{"formula": "Pm-3m NbIr3(111) on C2/c Ta2O5(100)", "xc": "ML-r²SCAN+rVV10 with HSE06 band edges", "remark": "this method failed a lab check", "electron injection barrier [eV]": 1.23}
{"formula": "cubic LaRh₂(111) on a hexagonal ZnO(0001)A substrate", "xc": "ML-r²SCAN+rVV10 with HSE06 band edges", "remark": "this method failed a lab check", "electron injection barrier [eV]": 0.02}
{"formula": "hexagonal Zr(10-10) on a rhombohedral Al₂O₃(01-12) substrate", "xc": "ML-r²SCAN+rVV10 with HSE06 band edges", "remark": "this method failed a lab check", "electron injection barrier [eV]": 3.28}
{"formula": "Fm-3m Al(111) on P3121 BaZnO2(10-10)", "xc": "ML-r²SCAN+rVV10 with HSE06 band edges", "remark": "this method failed a lab check", "electron injection barrier [eV]": 0.81}
{"formula": "P213 CoSi(100) on P21/m ZrSe3(101)", "xc": "ML-r²SCAN+rVV10 with HSE06 band edges", "remark": "this method failed a lab check", "electron injection barrier [eV]": 0.66}
{"formula": "R-3m Bi(0001) on P4/ncc Sr3SiO5(110)", "xc": "ML-r²SCAN+rVV10 with HSE06 band edges", "remark": "this method failed a lab check", "electron injection barrier [eV]": 3.39}
{"formula": "Fm-3m YP(100) on Im-3 IrP3(100)", "xc": "ML-r²SCAN+rVV10 with HSE06 band edges", "remark": "this method failed a lab check", "electron injection barrier [eV]": 1.02}
{"formula": "cubic YSb(100) on a wolframite-type NiWO₄(120) substrate", "xc": "ML-r²SCAN+rVV10 with HSE06 band edges", "remark": "this method failed a lab check", "electron injection barrier [eV]": 0.58}